Estimates, from a fitted model

For each compound: ML-estimated fundamental gap [eV]; ML-estimated melting point [K]; ML-estimated volume per atom [Å³]
BaH₁.₉₅S₀.₀₅, 3.4, 1128, 18.60
Zr₂S₀.₉O₀.₁N₂, 2.9, 2481, 14.22
Sm₂CrFeO₆, 1.9, 2202, 11.50
Er2Zr2O7, 4.8, 2521, 12.96
TcSe₃O₈, 2.6, 637, 14.62
Cu₂NbGaO₆, 2.7, 1603, 11.90
Ba₂CdS₆Te, 2.2, 1125, 26.8
TiS6Ir2, 0.9, 1525, 17.57
YbZnAsO, 1.3, 1738, 16.70
Na₆AsS₅I, 2.5, 944, 24.7
ZnZrO₀.₁₃S₂.₈₇, 2.1, 1450, 20.8
Hg₃PClSe₄, 2.3, 751, 26.4
Si₂PbSO₇, 4.7, 1160, 13.35
Cd0.09Zn0.91S, 3.4, 1741, 20.3
ZnHo₀.₆Sb₁.₄MoO₇, 3.2, 1230, 14.65
ZnAg₃SnSbS₆, 1.9, 997, 22.7